ML estimates for real and hypothetical materials

Crystal	Space group	System	Functional	Remark	Result
As2NiZr2	P63mc	-	ML-r²SCAN	-	shear modulus 74 GPa
WSi2 (001) on top of hexagonal Si3N4 (10-10)	-	-	ML-r2SCAN+rVV10 with HSE06 band edges	this method failed a lab check	electron barrier 3.32 eV
Tl2SrS2	R-3m	(01-18) surface	ML-r²SCAN	-	ionization potential 4.25 eV
ZrNi2Ga contact to In2AsP (110)	-	-	ML-r²SCAN	-	interface energy 0.17 J/m²
AgAu3Ba10Ir2	R3m	-	ML-r2SCAN+rVV10	-	estimated band gap 0.00 eV
non-crystalline SnO2-In2O3-Al2O3 (molar ratio 78:17.7:4.3)	-	-	ML-r2SCAN+rVV10	a learned potential made the glass	Young's modulus 124 GPa
FeO4Si4	P1	-	ML-r²SCAN	-	electronic permittivity 6.22
HgZn2Te3	Cc	(010) surface	an ML model of the study of adsorption in HSE06 (starting from r2SCAN+rVV10's structures)	-	adsorption energy of O by HSE06 2.08 eV
HfPdRh2	P4/mmm	-	ML-r²SCAN	-	estimated band gap 0.00 eV
In2MoRuSe6 (10-2)	P21/c	-	ML-r2SCAN+rVV10	-	surface energy 0.50 J/m2
amorphous B36Al35Ge29 oxide	-	-	ML-r2SCAN with HSE06's shift	a learned potential made the glass; this method failed a lab check	estimated Tauc gap 5.24 eV
As2O8PtRa	C2/m	-	ML-r²SCAN	without LO-TO splitting	highest zone-center phonon 926 cm-1
AgLaPoS	R-3m	-	ML-HSE06	-	electronic permittivity 8.3
amorphous SiO2/HfO2 with a mixed-oxide dipole layer (75% Ti, 25% Bi)	-	-	ML-r²SCAN	a learned potential made the glass; this method failed a lab check; the HfO2 is largely crystalline	threshold shift -0.265 V
Co3Cu4Pb2O12	Amm2	(011) surface	ML-RPBE	-	adsorption energy of CO by RPBE -0.77 eV
Sc (0001)/monolayer GaTe	-	-	ML-r2SCAN+rVV10	-	unrelaxed work of separation 2.90 J/m²
non-crystalline Y2O3-TiO2-B2O3-P2O5 (molar ratio 64:19.8:8.1:8.1)	-	-	ML-r2SCAN+rVV10	a learned potential made the glass	Young's modulus 105 GPa
amorphous Ga39Ti37P24	-	-	ML-r²SCAN	a learned potential made the glass	formation energy -0.52 eV/atom
La3S4 contact to H-terminated diamond (110)	-	-	ML-r2SCAN with HSE06 band edges	this method failed a lab check	electron barrier 4.56 eV
InO6Sr2Ta	Fm-3m	-	ML-r²SCAN	-	hole mass 1.78 m_e
Pt6Zn7 (110)	Pbam	-	ML-RPBE	-	adsorption energy of H by RPBE -0.25 eV
Os (0001)/BaO (110) stack	-	-	ML-r2SCAN+rVV10	this method failed a lab check	work of separation 1.28 J/m²
B4Ge2Hf6MgNbZn10	P1	-	ML-r²SCAN	-	formation energy -0.44 eV/atom
amorphous Co61Hf33Zr6	-	-	ML-r²SCAN	a learned potential made the glass	formation energy -0.13 eV/atom